Crystal	Functional	Remark	Young modulus [GPa]
cobalt-zirconium-iron-boron glass (40 at.% Co, 23 at.% Zr, 15 at.% Fe and 22 at.% B)	ML-DFT (r2SCAN)	a learned potential made the glass; the modulus is about 15% above a fully relaxed glass's	151
amorphous Zn68Se22Ge10 oxide	ML-r2SCAN+rVV10	a learned potential made the glass	73
barium-silicon-phosphorus glass (11 at.% Ba, 26 at.% Si and 63 at.% P)	ML-DFT (r2SCAN)	a learned potential made the glass; the modulus is about 15% above a fully relaxed glass's	44.6
Ba19.5Ta12.5Al7O61.1 glass	ML-r2SCAN+rVV10	a learned potential made the glass	55
Zr21.1Al11.1Y3.6O64.2 glass	ML-r2SCAN+rVV10	a learned potential made the glass	140
silicon-selenium-sulfur glass (19 at.% Si, 53 at.% Se and 28 at.% S)	ML-r2SCAN+rVV10	a learned potential made the glass	10.8
a-TiInLaOx (Ti:In:La = 71:15:14)	ML-r2SCAN+rVV10	a learned potential made the glass	114
W26Lu5.3O34.4N34.4 glass	ML-r2SCAN+rVV10	a learned potential made the glass	104
Ge31Sr6.9Mg2.4O36.4N23.3 glass	ML-r2SCAN+rVV10	a learned potential made the glass	87
Hf19Zr10.8Lu4.5Si3O43.9N18.8 glass	ML-r2SCAN+rVV10	a learned potential made the glass	147
La16.2Ti13Zr6.8O64 glass	ML-r2SCAN+rVV10	a learned potential made the glass	99
iron-cobalt-silicon-boron glass (60 at.% Fe, 9 at.% Co, 10 at.% Si and 21 at.% B)	ML-DFT (r2SCAN)	a learned potential made the glass; the modulus is about 15% above a fully relaxed glass's	184
Zr30.2Sc3.7O66 glass	ML-r2SCAN+rVV10	a learned potential made the glass	141
Si0.38C0.481N0.139:H glass (21 at.% H, 2.690 g/cc)	ML-r2SCAN+rVV10	a learned potential made the glass	245
SiN0.053 glass (2.399 g/cc)	ML-r2SCAN+rVV10	a learned potential made the glass	122
amorphous Hf85Ti10Cu5 oxide	ML-r2SCAN+rVV10	a learned potential made the glass	146